GaGeAsSe in P3m1
functional: ML-HSE06
predicted bandgap energy: 1.10 eV

NdThSb₂ in I4₁/amd, #141
functional: ML-HSE06
remark: 4f levels left out
predicted bandgap energy: 0.00 eV

CuScSnSe₃ in P2₁/m, #11
functional: ML-HSE06
predicted bandgap energy: 1.39 eV

NaSbSe₂ in Fd-3m, #227
functional: ML-HSE06
predicted bandgap energy: 1.57 eV

C20H28S4 in P-1
functional: ML-HSE06
predicted bandgap energy: 3.87 eV

NiMnO2F2 in Cmmm
functional: ML-HSE06
predicted bandgap energy: 2.11 eV

BiSe₅ in P-1, #2
functional: ML-HSE06
predicted bandgap energy: 1.05 eV

RbAgTlCl₆ in C2, #5
functional: ML-HSE06
predicted bandgap energy: 1.71 eV

BaHfSi₂O₇ in C2, #5
functional: ML-DD-r2SCANH with spin-orbit coupling
predicted bandgap energy: 8.25 eV

Tl₃In₅W₂O₈ in P-6m2, #187
functional: ML-HSE06
predicted bandgap energy: 0.00 eV

Mg₂CeOsO₆ in Fm-3m, #225
functional: ML-HSE06
predicted bandgap energy: 0.90 eV

HfGeS₄ in P4₁22, #91
functional: ML-HSE06
predicted bandgap energy: 1.07 eV

PrB₃PbO₇ in Amm2, #38
functional: ML-HSE06
remark: 4f levels left out
predicted bandgap energy: 4.99 eV

CsIClF in R3m, #160
functional: ML-HSE06
predicted bandgap energy: 3.53 eV

Ti₆Co₂N in P2₁/c, #14
functional: ML-HSE06
predicted bandgap energy: 0.00 eV

CdY2Te4 in I-42d
functional: ML-HSE06
predicted bandgap energy: 1.46 eV

Sr₄SiOsO₈ in Cmmm, #65
functional: ML-HSE06
predicted bandgap energy: 1.67 eV

Be3GeAs2Te2 in P-4m2
functional: an ML model of an optimally tuned hybrid with spin-orbit coupling
predicted bandgap energy: 1.22 eV

Ag2PdGeSe2S2 in Pmn21
functional: ML-HSE06
predicted bandgap energy: 1.07 eV

lanthanum tantalum oxynitride in Fmmm, #69
functional: ML-GW (G₀W₀@r2SCAN)
predicted bandgap energy: 1.54 eV

BeHgP₂Br₁₈ in P1, #1
functional: ML-HSE06
predicted bandgap energy: 2.90 eV

Na₂CdSnSe₄ in I-42m, #121
functional: ML-GW (G₀W₀@r2SCAN)
predicted bandgap energy: 2.62 eV

Sr₂Ca₂SiO₉ in P2, #3
functional: ML-HSE06
predicted bandgap energy: 5.37 eV

Cu₃ZrF₈ in Pm-3m, #221
functional: ML-HSE06
predicted bandgap energy: 0.00 eV